ML estimates (not simulated directly)

formula	space group	case	method	result
Cr5Sb2	C2	-	ML-r2SCAN	density 6.8 g/cm³
Sr2ZnSbAs	Cmc2_1	-	ML-r2SCAN+rVV10 and r2SCAN	electron polaron mass 0.6 m_e
Sr3Mg3In6Pt4Au8	P31m	-	ML-r2SCAN	bulk over shear modulus 3.2
Y3NiZn10	P2/m	-	ML-r2SCAN	reflectance (633 nm) 62 %
FrKAu4As2	I-4m2	-	ML-r2SCAN+rVV10	predicted least direct gap with spin-orbit coupling 0.8 eV
In3Te6As7	C222	at 300 K	ML-r2SCAN	lattice thermal conductivity in 100 nm grains 0.9 W/(m K)
Sc5Zr3	Pmn21	-	ML-r2SCAN	states at Fermi level 1.0 per eV per atom
Ca3Co2O4Br2	I4/mmm	at T = 300 K	ML-r2SCAN+rVV10	median free path (heat carriers) 11 nm
CeBa13	Fm-3c	-	ML-r2SCAN	net magnetic moment 0.00 μB/atom
Ag2BiInO4	C2/m	-	ML-r2SCAN	elastic constant (C11) 143 GPa
CuP2F8	C2/m	-	ML-r2SCAN+U+rVV10	predicted band gap with spin-orbit coupling 2.1 eV
Ba2CeMnO5	Cmcm	-	ML-r2SCAN+U and HSE06	reflectance below the gap 0.12